ML-r2SCAN predicts that the (010) surface of AuPtF6 (P-1) (from the bulk band edges) has an ionisation energy of 8.29 eV.
ML-r2SCAN gives AlFe<sub>2</sub>Er (#194) (remark: 4f levels left out) an estimated VBM–CBM gap of 0.00 eV.
ML-r2SCAN+rVV10 with HSE06 band edges predicts that monolayer MoSi2N4 on CuZn(110) (remark: this method failed a lab check) has a Schottky barrier to the conduction band of 0.86 eV.
ML-HSE06 gives the (111) surface of Sr3LaMnCrO8 (Amm2) (from the bulk band edges) an ionisation energy of 4.73 eV.
ML-r2SCAN+rVV10 gives LuNaTe<sub>2</sub> (#166) an average lattice thermal conductivity κ<sub>L</sub> at 300 K without isotope scattering (Boltzmann transport equation, r2SCAN) of 2.71 W/mK.
ML-r2SCAN+U gives a (100) slab of Bi<sub>2</sub>SrO<sub>4</sub> (#15) a surface energy σ of 0.20 J/m².
ML-r2SCAN+rVV10 predicts that Se<sub>16</sub>H<sub>16</sub>Br<sub>2</sub>GaIrO<sub>3</sub> (#2) has a m<sub>h</sub>* of 5.2 m_0.
ML-r2SCAN predicts that a (100) slab of KSbHfS<sub>3</sub> (#62) has an ionisation energy of 3.32 eV.
ML-r2SCAN with HSE06 band edges predicts that a N vacancy defect (Vac_N) in MnH24C15N24O11 (P2/m, no. 10) (growth conditions giving the lowest defect formation energy) (remark: further charges may be stable) has a formation energy for E<sub>F</sub> in the middle of the band gap of 1.44 eV.
ML-r2SCAN+rVV10 predicts that Pb<sub>2</sub>OClF(010) (Cmme) on AgGaS<sub>2</sub>(110) (I-42d) (remark: this method failed a lab check) has an ideal work of separation of 0.39 J/m².
ML-r2SCAN+U gives CuP<sub>2</sub>O<sub>6</sub> (#15) an estimated VBM–CBM gap of 2.69 eV.
ML-r2SCAN with hybrid band edges predicts that amorphous Pr0.8Ga0.2O1.5 on GaN (remark: a learned potential made the glass; this method failed a lab check; 4f levels left out) has a conduction band offset ΔE<sub>c</sub> (positive if lower in the semiconductor) of 1.42 eV.
ML-r2SCAN+rVV10 gives P4/mmm NbRu(111) on Cmcm Ca3VN3(100) (remark: this method failed a lab check) an ideal work of separation of 2.35 J/m².
ML-r2SCAN gives the (100) surface of Sc4SiSe2S (P2/m) a surface energy σ of 0.71 J/m².
ML-HSE06 gives LaCuO2 (P63/mmc) a high-frequency relative permittivity of 4.05.
ML-r2SCAN+rVV10 predicts that Se<sub>41</sub>Ge<sub>38</sub>Te<sub>15</sub>Sb<sub>6</sub> glass (remark: a learned potential made the glass) has a mass density ρ<sub>m</sub> of 4.93 g/cm³.